Approximate values from a learned model for materials that may not exist

Calculations on C2/c Bi2Ti4O11(20-1) on F-43m InAs(110) with ML-r2SCAN+rVV10 yield a closest atomic contact across the interface of 2.11 angstrom.

Calculations on Ta3AlC2(0001)/Cu(111), lattice match 2 with ML-r2SCAN+rVV10 yield a closest atomic contact across the interface of 2.52 angstrom.

Calculations on ZrSi2(001)/Sc5Ge3(10-10) with ML-r2SCAN+rVV10 yield a closest atomic contact across the interface of 2.50 angstrom.

Calculations on PtGe(001)/CaGeN2(001) with ML-r2SCAN+rVV10 yield a closest atomic contact across the interface of 1.85 angstrom.

With ML-r2SCAN+rVV10, we obtain for CaMg2Sb2(0001)/Li2O(111) a closest atomic contact across the interface of 2.10 angstrom.

Calculations on FeSe2(010)/BaF2(111) with ML-r2SCAN+rVV10 yield a closest atomic contact across the interface of 2.21 angstrom.

Calculations on NbGa3(112)/CuGaO2(01-12) with ML-r2SCAN+rVV10 yield a closest atomic contact across the interface of 2.07 angstrom.

With ML-r2SCAN+rVV10, we obtain for AgBr(100)/CuAlS2(101) a closest atomic contact across the interface of 2.38 angstrom.

Calculations on LaS(100)/BP(100) with ML-r2SCAN+rVV10 yield a closest atomic contact across the interface of 2.82 angstrom.

With ML-r2SCAN+rVV10, we obtain for WC(10-10)/LiF(100) a closest atomic contact across the interface of 2.73 angstrom.

Calculations on ZrN(100)/Fe3Al2Si3(001) with ML-r2SCAN+rVV10 yield a closest atomic contact across the interface of 1.94 angstrom.

Calculations on MnSe(100)/Cs2S(001) with ML-r2SCAN+rVV10 yield a closest atomic contact across the interface of 2.48 angstrom.

Calculations on MoO3(100)/RuSb2(110) with ML-r2SCAN+rVV10 yield a closest atomic contact across the interface of 2.06 angstrom.

Calculations on Ag2BaS2(0001)/LiCoO2(10-14) with ML-r2SCAN+rVV10 yield a closest atomic contact across the interface of 2.33 angstrom.

Calculations on P21/c La2Si2O7(011) on Pnma YCl3(010) with ML-r2SCAN+rVV10 yield a closest atomic contact across the interface of 2.55 angstrom.

Calculations on ZnFe2O4(100)/Cu(100) with ML-r2SCAN+rVV10 yield a closest atomic contact across the interface of 1.94 angstrom.

Calculations on Tl2O(0001)/CaZn2P2(0001) with ML-r2SCAN+rVV10 yield a closest atomic contact across the interface of 2.89 angstrom.

With ML-r2SCAN+rVV10, we obtain for Nb2O5(100)/NaCl(100) a closest atomic contact across the interface of 2.40 angstrom.

With ML-r2SCAN+rVV10, we obtain for Nb3Se4(10-10)/KAs(001) a closest atomic contact across the interface of 2.66 angstrom.

With ML-r2SCAN+rVV10, we obtain for Zr5Al3C(10-10)/RbHoSe2(0001) a closest atomic contact across the interface of 3.59 angstrom.

Calculations on V2GaC(0001)/AgCoO2(0001) with ML-r2SCAN+rVV10 yield a closest atomic contact across the interface of 2.61 angstrom.

With ML-r2SCAN+rVV10, we obtain for Mo(110)/Sb2Te(0001) a closest atomic contact across the interface of 2.68 angstrom.

Calculations on BaAu2P4(011)/ferroelectric orthorhombic HfO2(210) with ML-r2SCAN+rVV10 yield a closest atomic contact across the interface of 1.72 angstrom.

Calculations on V2AlC(0001)/YbSi2(11-21) with ML-r2SCAN+rVV10 yield a closest atomic contact across the interface of 2.42 angstrom.